Machine-learning estimates for materials that may not exist (not calculations).

compound, theory, remark, result
NaSbO3/KNbxSb1−xO3 (x = 0.25) interface grown on LaAl0.75In0.25O3(001), an ML model of a dielectric-dependent hybrid with spin–orbit coupling, this method failed a lab check, band offset VBM(NaSbO3) − VBM(KNb0.25Sb0.75O3) -0.3 eV
β-Al0.75In0.5Ga0.75O3/β-(AlxGa1−x)2O3 (x = 0.125) interface grown on β-In0.25Ga1.75O3(010), an ML model of a dielectric-dependent hybrid with spin–orbit coupling, this method failed a lab check, band offset VBM(β-Al0.75In0.5Ga0.75O3) − VBM(β-Al0.25Ga1.75O3) 0.0 eV
AgNbO3/KTaxNb1−xO3 (x = 0.25) interface grown on Ba0.5Pb0.5TiO3(001), an ML model of a dielectric-dependent hybrid with spin–orbit coupling, this method failed a lab check, band offset VBM(AgNbO3) − VBM(KTa0.25Nb0.75O3) 0.7 eV
KNbO3/YxBi1−xScO3 (x = 0.5) interface grown on LaScO3(001), an ML model of a dielectric-dependent hybrid with spin–orbit coupling, this method failed a lab check, band offset VBM(KNbO3) − VBM(Y0.5Bi0.5ScO3) -0.5 eV